P63/mmc SrAgP(0001) on P-4m2 HgCdTe2(100) [zincblende (110)] / ML-r2SCAN+rVV10 / shortest distance across 2.72 Å
Fe<sub>4</sub>CuY<sub>4</sub> in I4/mmm / ML-DFT-r2SCAN / sunlight absorbed by an opaque piece 43.2 %
Sc<sub>6</sub>Co<sub>5</sub>Pd in Immm / ML-DFT-r2SCAN / spin polarisation at Fermi level 36 %
NaPbB5O9 in P21/c, Be on B's site / ML-r2SCAN with HSE06 band edges (remark: further charges may be stable) / transition level below conduction band (0/-1) 4.91 eV
Ta<sub>2</sub>Mo<sub>5</sub> in C2/m / ML-DFT-r2SCAN / interband ε2 (0.75 eV) 37.0
Ca2Zn4InGa9N14 in P-1 / ML-r2SCAN shifted to the HSE06 gap / refractive index at 589 nm 2.44
Y<sub>2</sub>MgSn<sub>3</sub> in R-3c / ML-DFT-r2SCAN / universal anisotropy index 0.69
Ag<sub>2</sub>BaSiTeS<sub>3</sub> in Cm / ML-r2SCAN and r2SCAN+rVV10 / reflectance below the gap 0.181